Estimates, from a fitted model

# ML-estimated melting point [K]; ML-estimated Vickers hardness [HV]; ML-estimated thermal conductivity k [W/(m K)]
TeBr2 (space group Pnma): 498, 71, 0.89
TbO3: 1423, 668, 3.38
WMo2O9: 1163, 522, 4.04
CaAl2GeSe6: 1158, 410, 0.89
Tm3Si2Ge3: 1548, 440, 15.8
In2SiO5 (space group C2/c): 1982, 768, 6.5
InCl3: 681, 69, 1.69
FeCl: 855, 150, 3.18